* Ca8MnCoPd5Rh2 (C2/m): ML-r2SCAN mean acoustic wave velocity 2.48 km/s
* Cs3VBr3Cl3 (C2/c): ML-r²SCAN+U+rVV10 mean acoustic wave velocity 1.56 km/s
* Cr4GaMnS11Y3 (P4mm): ML-r2SCAN mean acoustic wave velocity 3.44 km/s
* C18H12N2S2 (C2): ML-r2SCAN mean acoustic wave velocity 2.01 km/s
* FeV4W4 (I4/mmm): ML-r2SCAN mean acoustic wave velocity 3.02 km/s
* CuGaIr (P-6m2): ML-r2SCAN mean acoustic wave velocity 2.56 km/s
* AuBaLaSe3 (P21/m): ML-r²SCAN+rVV10 mean acoustic wave velocity 1.97 km/s
* La9Y2In6Sn (P4/mmm): ML-r2SCAN mean acoustic wave velocity 2.02 km/s